# Estimates from a network trained on simulations for materials that may not exist

Ga(010)/1L-SnS
functional: ML-r2SCAN+rVV10 with HSE06 band edges
remark: this method failed a lab check
electron barrier: 0.89 eV

Na2SnO3 (space group F-43m)
functional: ML-r2SCAN meta-GGA
static permittivity: 5.71

I-4 Ni3P(110) on P63/mmc C(0001)
functional: ML-r2SCAN+rVV10
remark: this method failed a lab check
work of separation: 0.48 J/m²

Ba0.5Sr0.5TiO3/CaSnO3 heterostructure, (001) orientation, at the in-plane lattice constant of K0.5Na0.5NbO3
functional: an ML model of a dielectric-dependent hybrid + SOC
remark: this method failed a lab check
electron barrier from the first layer into the second: 0.63 eV

BiAlO3/KNbO3 heterostructure, (001) orientation, at the in-plane lattice constant of LaAlO3
functional: an ML model of a dielectric-dependent hybrid + SOC
remark: this method failed a lab check
electron barrier from the first layer into the second: -0.73 eV

monoclinic Lu2Ag3BiS6 (space group C2/m)
functional: ML-r2SCAN meta-GGA
remark: without LO-TO splitting
top optical phonon: 281 cm-1

tetragonal BaLa2In2 (space group P4/mbm)
functional: ML-r2SCAN meta-GGA
bulk modulus: 34.8 GPa

VCoSi on 4H-SiC(0001)
functional: ML-r2SCAN with HSE06 band edges
remark: this method failed a lab check
electron barrier: 1.17 eV

La0.5Bi0.5Al0.25Sc0.75O3/KNbO3 on Ca0.5Pb0.5HfO3(001)
functional: an ML model of a dielectric-dependent hybrid + SOC
remark: this method failed a lab check
hole barrier from the first layer into the second: 0.61 eV

cubic Sr6ZrZn12In3Ru9 (space group F-43m)
functional: ML-r2SCAN meta-GGA
energy of formation: -0.16 eV/atom

amorphous As32Si16Se52
functional: ML-HSE06 hybrid DFT
remark: a learned potential made the glass
predicted gap without tail states: 2.41 eV

triclinic TeCl3·7H2O (space group P-1)
functional: ML-r2SCAN+rVV10
energy of formation: -0.99 eV/atom

Zn0.9375Cd0.0625S0.375Se0.625/SiGe (Ge content 31.25%) heterostructure, (001) orientation, at the in-plane lattice constant of Ge
functional: ML-HSE06 + SOC
remark: this method failed a lab check
electron barrier from the first layer into the second: -0.38 eV

monoclinic Cs3Gd2PuS6 (space group C2/m)
functional: ML-r2SCAN+rVV10
mean electron mass: 11.3 m_e

Ti6Zn5Co6Ni24Rh3 (space group R3)
functional: ML-r2SCAN meta-GGA
energy of formation: -0.26 eV/atom

hexagonal SiTaS2 (space group P6_3/mmc)
functional: ML-PBEsol + SOC
phonon-limited resistivity at 300 K: 32.1 μΩ cm

triclinic LiAgSn2Au2O6 (space group P1)
functional: ML-r2SCAN meta-GGA
mean electron mass: 0.49 m_e

tetragonal Zr2MnZn (space group P4/mmm)
functional: ML-r2SCAN meta-GGA
plasma frequency: 3.79 eV

CdS/Al0.0625Ga0.9375As0.0625Sb0.9375 on InP(110)
functional: ML-HSE06 + SOC
remark: this method failed a lab check
hole barrier from the first layer into the second: -2.17 eV

tetragonal Sc11Hf13N22 (space group P4_2/n)
functional: ML-r2SCAN meta-GGA
bulk modulus: 239 GPa

amorphous B61Si20La19 oxynitride with 19% N
functional: ML-r2SCAN+rVV10
remark: a learned potential made the glass
Young's modulus: 66 GPa

BP (space group F-43m)
functional: ML-HSE06, on the structure from r2SCAN+rVV10
electronic permittivity in HSE06: 8.2

RbBaPSe4 (space group Pnma), at 300 K
functional: ML-r2SCAN+rVV10
isotopically pure lattice thermal conductivity: 0.41 W/(m K)

monoclinic Cu3VO5 (space group P2_1/m)
functional: ML-r2SCAN+U and HSE06
static permittivity: 15.1